Machine-learning estimates for real and hypothetical materials

According to ML-r2SCAN, IrMo5Au6 (C2/m, no. 12) has a phonon-limited resistivity at 300 K of 37 μΩ cm.
According to ML-PBEsol, Pt15MoFeCr2 (I4/mmm, no. 139) has a phonon-limited resistivity at 300 K of 31 μΩ cm.
At the ML-r2SCAN level, Mo6Ir3Pb3O25 (Cm) shows a phonon-limited resistivity at 300 K of 82 μΩ cm.
According to ML-r2SCAN, Ni3Cu5Pt (Pm-3m, no. 221) has a phonon-limited resistivity at 300 K of 5 μΩ cm.